YScTe2 [R-3m]; ML-DFT-r2SCAN; formation energy: -1.38 eV per atom
CoSi2(110) on top of PtF4(110); ML-r²SCAN+rVV10 with HSE06 band edges (remark: this method failed a lab check); electron barrier: 1.37 eV